Approximate values from a learned model for known or invented materials

We ran ML-r2SCAN+rVV10 on glassy SiO₂-SrO (41 mol% SrO, balance SiO₂) (remark: a learned potential made the glass) and found that its Young's modulus is 63 GPa.